Estimates, from a fitted model

For each compound: ML-estimated longitudinal velocity [km s⁻¹]; ML-estimated melting temperature [K]; ML-estimated thermal conductivity [W/(m K)]; ML-estimated Young modulus [GPa]
F<sub>2</sub> = 2.49, 78.0, 2.3, 9
Mg<sub>2</sub>Si<sub>0.79</sub>Sn<sub>0.2</sub>Sb<sub>0.0075</sub>As<sub>0.0025</sub> = 6.9, 1286, 3.9, 100
cubic Zr<sub>1.12</sub>Ir<sub>0.98</sub>Sb<sub>0.81</sub>Ge<sub>0.09</sub> (#216) = 4.73, 2100, 5.5, 180
BaPd(SO3)2 = 3.66, 974, 2.6, 36
CsFe1.9Ru0.1As2 = 3.65, 1347, 2.4, 65
CaMg(TiO<sub>3</sub>)<sub>2</sub> = 8.8, 1979, 2.9, 260
Si<sub>0.3</sub>Ge<sub>0.7</sub>C<sub>1.017</sub>B<sub>0.015</sub> = 9.0, 1981, 100, 370
tetragonal Mn<sub>2</sub>Zn<sub>5</sub>As (#140) = 4.49, 1067, 8, 110
LaNi<sub>2</sub>P<sub>1.8</sub>Ge<sub>0.2</sub> = 5.6, 1771, 13, 180
Sm<sub>4</sub>PbS<sub>7</sub> = 4.37, 1726, 0.9, 90
TiSiAs = 7.0, 1727, 24, 240
cubic Ga<sub>3</sub>Al<sub>5</sub>O<sub>12</sub> (#230) = 8.8, 2011, 9, 310
YRhPt = 4.62, 1977, 14, 190
Zr<sub>0.9785</sub>Sn<sub>0.0515</sub>Se<sub>2</sub> = 3.48, 1590, 4.7, 56
hexagonal Hf<sub>3</sub>AlCN (#194) = 5.7, 2720, 18, 300
Cu0.91Ag0.09InO2 = 5.3, 1703, 6.4, 110